Rough figures, taken from calculations and perturbed at random

1. theta-aluminum oxide, hydrogen-vacancy pair (H_i–v_O): approximate HSE06 E_b ((v_O–H_i)^3+ formed from v_O^2+ + H_i^+, positive means attraction) -1.01 eV